| crystal | symmetry | functional | bulk modulus B [GPa] |
|---|---|---|---|
| Y5Se7 | C2/m, monoclinic | ML-r²SCAN+rVV10 | 70 |
| Ru2Ni9Nb | P4/mmm, tetragonal | ML-r²SCAN | 228 |